Estimates from a network trained on simulations for real and hypothetical materials (not calculations)

ML-hybrid DFT (HSE06) run on CsBS2 (R-3c) finished: net moment = 0.000 μB per atom
ML-hybrid DFT (HSE06) run on RuTeO4 (P21/c) finished: birefringence = 0.412
ML-r2SCAN+rVV10 run on ZrSb3 (Pm-3m) finished: Debye temperature = 188 K
ML-r2SCAN and r2SCAN+rVV10 run on CsBaSb (P63/mmc) finished: reflectance below the gap = 0.219
ML-DFT (r2SCAN) run on SrSi2 (Pnnm) finished: states at Fermi level = 0.269 per eV per atom
ML-r2SCAN, against HSE06's band edges run on Sc28CrMoO48 (P1), interstitial Cu finished: defect's deepest level, from the nearer band edge = 1.19 eV
ML-DFT (r2SCAN) run on ZrK2WN4 (Pmn21) finished: largest harvesting figure = 11.17 GPa
ML-DFT (r2SCAN) run on LaCo4B4 (P42/nmc) finished: colour CIELAB (L*) = 77.7
ML-r2SCAN+U run on Ti3CdNi2O9 (C2/m) finished: distance to the next conduction band of its spin = 0.04 eV
ML-r2SCANh, of the electrons alone, at long wavelengths run on Ba3SrTiWO9 (P63mc) finished: birefringence = 0.039
ML-r2SCAN+U run on SrCaMnNiO5 (C2) finished: estimated least direct gap slope with log volume = -1.92 eV
ML-DFT (r2SCAN) run on Y4CaC2Te (P-6m2) finished: reflectance (633 nm) = 34.5 %